Estimated by a model fitted to DFT

| Compound | Space group | Case | Theory | Remark | Result |
|---|---|---|---|---|---|
| β-Si3N4 | - | phosphorus in place of one silicon atom paired with a Si_i interstitial | ML-estimated HSE06 | shallow levels aren't counted | location of ε(-2/-3) above the valence band edge 5.25 eV |
| rutile GeO2 | - | Cu interstitial beside P at a Ge site | ML-HSE06 | - | binding energy, neutral complex from neutral partners 1.74 eV |
| 4H-SiC | - | first-neighbour pair formed by the Zn-on-C substitution and Mg occupying one Si site | ML-predicted HSE06 | shallow levels aren't counted | +2/+1 level relative to the VBM 0.16 eV |
| alpha-quartz SiO2 | P3221 | P on Si's site next to interstitial H | ML-predicted HSE06 | - | neutral binding energy 4.17 eV |
| β-Ga2O3 | - | single C atom replacing O in the first coordination shell of substitutional Ge on the Ga site | ML-predicted HSE06 | shallow levels aren't counted | +1/0 level relative to the VBM 3.14 eV |
| monoclinic ZrO2 | - | Y occupying one Zr site as a nearest neighbour of the Mg_Zr substitutional defect | ML-HSE06 | shallow levels aren't counted | transition level above valence band (+1/0) 0.62 eV |
| bixbyite Y2O3 | - | substitutional Si on the Y site and Te on the O sublattice on neighbouring sites | surrogate HSE06 | - | energy gain upon Si_Y(-1) + Te_O(0) → Si_Y–Te_O(-1) 1.71 eV |
| bixbyite Sc2O3 | - | P at an O site next to interstitial H | estimated HSE06 | - | binding energy at E_F = mid-gap 1.49 eV |
| zinc-blende GaP | - | zirconium atom occupying a gallium site beside a Hf_Ga substitution | ML-HSE06 | shallow levels aren't counted | energy of the +1/0 transition above the valence band top 1.71 eV |
| polar orthorhombic HfO2 | Pca21 | I on O's site next to Sr on Hf's site | ML-predicted HSE06 | - | energy gain upon I_O(+3) + Sr_Hf(0) → I_O–Sr_Hf(+3) 1.88 eV |
| α-Al2O3 | R-3c | Ni interstitial beside Y at an Al site | ML-HSE06 | shallow levels aren't counted | -1/-2 level, VBM-referenced 7.98 eV |
| wurtzite BeO | - | Cl_O-W_Be complex | estimated HSE06 | - | charge-conserving binding energy for Cl_O(+1) + W_Be(-1) → Cl_O–W_Be(0) 1.93 eV |
| wurtzite GaN | - | Hf on Ga's site next to interstitial Be | surrogate HSE06 | - | binding energy in the neutral charge state -0.18 eV |
| Hf0.5Zr0.5O2 in hafnia's polar orthorhombic form, with Hf and Zr in alternate (001) planes | - | nearest-neighbour configuration of a single Al atom replacing Zr and one B atom in place of a host Zr atom | surrogate HSE06 | - | binding energy (positive if they attract) (Fermi level at the conduction band's bottom) 0.11 eV |
| silicon | - | extra, interstitial C atom beside F substituting for Si | surrogate HSE06 | shallow levels aren't counted | depth of the +1/0 level below the CBM 0.31 eV |
| InGaZnO4 | P2/m | Si at a site normally held by Ga directly beside one N atom in an interstitial position, an ordered alloy | ML-HSE06 | shallow levels aren't counted | depth of the +2/+1 level below the CBM 1.79 eV |
| cubic diamond (C) | - | Be_C-Na_i pair | ML-predicted HSE06 | - | binding energy for all-neutral constituents 6.55 eV |
| diamond-cubic Ge | - | substitutional P on the Ge site paired with the Ba_Ge substitutional defect at nearest-neighbour distance | ML-estimated HSE06 | - | binding energy for E_F pinned at mid-gap 1.09 eV |
| fluorite CeO2 | - | Cd_Ce-Zr_Ce complex | ML-predicted HSE06 | - | neutral binding energy 0.57 eV |
| CuAu-I ordered InGaAs2 | - | missing In atom paired with a N atom at an interstitial site, an ordered alloy | ML-predicted HSE06 | shallow levels aren't counted | depth of the 0/-1 level below the CBM 0.26 eV |
| wurtzite AlN | - | Bi interstitial, q = +3 | ML-r2SCAN | - | migration barrier 1.82 eV |
| zincite (ZnO) | - | B on Zn's site next to interstitial F | ML-predicted HSE06 | - | binding energy for all-neutral constituents 2.87 eV |
| WS2 | - | Li_i in charge state +1, bulk 2H | estimated r2SCAN | - | diffusion barrier 0.6 eV |
| zinc-blende GaAs | - | complex of substitutional Zr on the Ga site and a single Hf atom replacing Ga at nearest-neighbour separation | ML-HSE06 | - | binding energy (Fermi level at the conduction band's bottom) -0.09 eV |